Estimates, from a fitted model

Columns: ML-estimated heat of formation [eV per atom]; ML-estimated Young's modulus [GPa]
Mg₅Si₃, -0.21 107
BrCa₂N, -1.65 101
Fm-3m BiCu₃, 0.07 90
P2₁/c MnO₄Pb, -1.42 176
BaGeTe₈Y₄, -1.45 58
Zn₂.₇₃Al₀.₀₄₅Ga₀.₁₃₅N₂, -0.20 163
BaIrO₄, -1.63 60
NbBiCl8, -1.20 19.9
NOs₂, 0.20 368
Cs₂F₂₆P₂Pd₃Sr₄, -3.03 38.8
I4/mmm Ag₂Te₂Tl, -0.15 27.9
Br₂Pt, -0.32 22.6
Li₃O₃Pr, -2.70 148
P6₃/mmc CLiP₂, -0.01 32.3
Al₃GaNb₂, -0.43 240
Rb2Si4O9, -2.99 135
Ge₀.₂₄Sn₀.₇₆O₂, -1.97 269
Au₅La, -0.42 74
HfO, -2.80 314
GaH₄Li, -0.14 18.3
Cs₃P, -0.39 13.6
Br₂S, -0.16 14.5
As₂BaLi₆O₉, -2.32 97
O₁₇Ta₉, -2.82 273
Zn₂₂Zr₃, -0.26 152
Si2Rh, -0.50 135
CeN₂Ni, -1.07 213
SZn₄, -0.27 82
Er2IO2, -3.15 82
P4₂/ncm IMn, -0.49 27.2
KCdClO, -1.68 54